formula	theory	remark	Young's modulus [GPa]
amorphous Al40Zr32Y28 oxide	ML-r2SCAN+rVV10	a learned potential made the glass	132
amorphous B44Ca33P15Al8 oxide	ML-r2SCAN+rVV10	a learned potential made the glass	61
amorphous SiO2-Al2O3-B2O3-TiO2 (10.4 mol% TiO2, 8.1 mol% Al2O3 and 7.5 mol% B2O3, balance SiO2)	ML-r2SCAN+rVV10	a learned potential made the glass	62
amorphous C60H23O8Si9 (2.857 g/cm3)	ML-r2SCAN+rVV10	a learned potential made the glass	359